Estimates for ideal, clean interfaces

1. yttrium scandate (100) on a rhombohedral molybdenum disulfide (0001) substrate: surrogate r²SCAN+rVV10 work of separation 0.4 J m⁻²
2. TaNi<sub>2</sub>(001) on a monoclinic HZO(001) [ferroelectric hafnia (100)] substrate: surrogate r²SCAN+rVV10 (remark: this method failed a lab check: work of separation) work of separation 1.8 J m⁻²